We used a machine-learned model to estimate what the named method would give for every value below; these are not calculations or measurements. Some random noise has been added.

The surrogate DFT (r2SCAN) segregation energy (negative when the best interface site is more stable than a site inside the semiconductor) for Ru at an interstitial site at the interface of Lu2O3 on Ge(001) (remark: an idealized interface; a learned potential made the glass) is -0.4 eV.
At the surrogate DFT (r2SCAN) level, the segregation energy (energy change on moving the dopant from inside the semiconductor to its most stable interface site) for Sc at an interstitial site placed at the HfRh3-on-Si(110) interface (remark: an idealized interface) is about -3.65 eV.
The segregation energy (minimum dopant energy over interface sites minus its energy within the semiconductor) that surrogate DFT (r2SCAN) assigns to Sn on a host lattice site in the interfacial region of LaGe/Si(110) (remark: an idealized interface) is -1.1 eV.
For an interface between ZrVSi (relaxed from COD 9008332) and Si(110) containing one Ni atom in an interstitial position (remark: an idealized interface), the minimum segregation energy (interface minus semiconductor interior, at the most favourable site) expected from surrogate DFT (r2SCAN) is about -1.60 eV.
The surrogate DFT (r2SCAN) prediction for the segregation energy (energy change on moving the dopant from inside the semiconductor to its most stable interface site) of a substitutional B atom at the interface of Ge(111) with an overlayer of Sn (remark: an idealized interface) is about -0.18 eV.
The entry for an extra Ru atom between lattice sites sitting between the ScSb film and the Si(001) surface (remark: an idealized interface) records the surrogate DFT (r2SCAN) dopant segregation energy as -2.0 eV.
Result for Cl at an interstitial site where Cr meets Si(001) (remark: an idealized interface), surrogate DFT (r2SCAN) level, interface segregation energy (lowest-energy interface site minus semiconductor bulk site): -1.53 eV.
For substitutional Se at the interface of Hf2Cu on Si(001) (remark: an idealized interface), the segregation energy (final minus initial energy as the dopant leaves the semiconductor interior for the best interface site) expected from surrogate DFT (r2SCAN) is about -3.5 eV.
In surrogate DFT (r2SCAN), the segregation energy (best interface site versus semiconductor bulk, negative values favour pile-up) associated with the Zr_i defect at the interface of Cr3Si on Si(001) (remark: an idealized interface) is -2.5 eV.
[surrogate DFT (r2SCAN)] The bulk-to-interface transfer energy (dopant energy at the best interface site minus that in the semiconductor) for Be at a site normally held by Ge at the interface of Ge(001) with an overlayer of Sc3Si5 (AlB2 type with ordered vacancies) (remark: an idealized interface) is about -1.26 eV.
We report the surrogate DFT (r2SCAN) segregation energy (dopant energy at the best interface site minus that inside the semiconductor) for the Nb/Si(110) heterointerface hosting a substitutional Be atom (remark: an idealized interface) as -2.3 eV.
For N substituting for Si in the interfacial region of In/Si(111) (remark: an idealized interface), surrogate DFT (r2SCAN) gives the segregation energy (minimum dopant energy over interface sites minus its energy within the semiconductor) as -1.47 eV.
Turning to one Sn atom in place of a host Si atom at the interface between Pt2Ge and Si(111) (remark: an idealized interface), the surrogate DFT (r2SCAN) interface segregation energy (referenced to the dopant inside the semiconductor, negative if the best interface site attracts it) amounts to about -0.4 eV.
Surrogate DFT (r2SCAN) energy of segregation (dopant at the optimal interface site minus dopant in the semiconductor) for the Zn-on-Si substitution at the plane of contact between Zr3Au (relaxed from COD 1510331) and Si(110) (remark: an idealized interface): about -2.09 eV.
[surrogate DFT (r2SCAN)] The bulk-to-interface segregation energy for an extra Nb atom between lattice sites at an interface site in the GdSi (FeB type)/Ge(110) stack (remark: an idealized interface) is about -4.1 eV.
Going by surrogate DFT (r2SCAN), the segregation energy (minimum dopant energy over interface sites minus its energy within the semiconductor) for the Lu5Si3/Si(001) interface with the Al_Si substitutional defect (remark: an idealized interface) should be -1.4 eV.
Next is Mg on a host lattice site in the interfacial region of Ca5Si3/Ge(111) (remark: an idealized interface), where surrogate DFT (r2SCAN) puts the segregation energy (final minus initial energy as the dopant leaves the semiconductor interior for the best interface site) at -0.63 eV.
The surrogate DFT (r2SCAN) prediction for the interfacial dopant segregation energy of the ScNiSi/Si(001) heterointerface hosting the B_Si substitutional defect (remark: an idealized interface) is about -0.50 eV.
